ML-r²SCAN+rVV10 predicts that amorphous Ge13Ga15Te47S25 (remark: a learned potential made the glass) has a per-atom formation energy of -0.22 eV per atom.